Machine-learning estimates, not calculations

* NiAl(110) bonded to LiNbO₃(112̄0) (lithium niobate structure): ML-estimated r²SCAN+rVV10 (remark: this method failed a lab check: a work of adhesion's change between two substrates) work of separation (WoS) 0.89 J/m^2
* Sn(100) on HfSi(111) (FeB structure): ML-estimated r²SCAN+rVV10 (remark: this method has passed no lab check, and failed one on pairs that react) work of separation (WoS) 1.62 J/m^2
* Fm3̄m Rb₂Se(110) on top of F4̄3m YNiSb(110): ML-estimated r²SCAN+rVV10 work of interfacial separation 0.93 J/m^2
* Fm3̄m Ag(110) on top of Fm3̄m TiN(100): ML-estimated r²SCAN+rVV10 work of interfacial separation 1.28 J/m^2
* Fm3̄m K₂Pt(111) on top of Fm3̄m Li₂Te(111): ML-estimated r²SCAN+rVV10 work of interfacial separation 0.44 J/m^2
* C2/m Hf2Te(001) on Fd-3m LuRh2(110): ML-estimated r²SCAN+rVV10 work of interfacial separation 2.38 J/m^2
* Im3̄m Fe(110) on top of P6₃/mmc Pt₂B(0001): ML-estimated r²SCAN+rVV10 work of interfacial separation 4.12 J/m^2
* Pnma LaYO₃(110) on top of Pbcn MgNb₂O₆(100): ML-estimated r²SCAN+rVV10 work of interfacial separation 1.65 J/m^2
* Pm3̄m Ni₃Si(110) on top of P6₃/m Nb₃S₄(101̄0): ML-estimated r²SCAN+rVV10 work of interfacial separation 2.69 J/m^2
* RuAl(110) bonded to TiN(110) (rock salt structure): ML-estimated r²SCAN+rVV10 (remark: this method has passed no lab check, and failed one on pairs that react) work of separation (WoS) 3.66 J/m^2
* I4₁/amd Mo₂N(001) on top of Fm3̄m NaH(100): ML-estimated r²SCAN+rVV10 (remark: this method failed a lab check: work of separation) work of interfacial separation 1.24 J/m^2
* P2₁/c MoO₂(101̄) on top of P6₃/mmc Nb₄AlC₃(0001): ML-estimated r²SCAN+rVV10 work of interfacial separation 3.64 J/m^2